Br₂₀Cs₈Li₈Rb₃Tl in P31c, No. 159
functional: ML-DFT-r2SCAN
formation energy: -1.85 eV per atom

GaNa₁₄NbRh₂₁V₃ in Amm2, No. 38
functional: ML-DFT-r2SCAN
formation energy: -0.08 eV per atom

Cs₃Li₂₄P₁₃Se₃ in R3, No. 146
functional: ML-DFT-r2SCAN
formation energy: -0.86 eV per atom

Cu₂NiO₂₄P₆V₃ in P2₁/c, No. 14
functional: ML-DFT-HSE06
formation energy: -2.16 eV per atom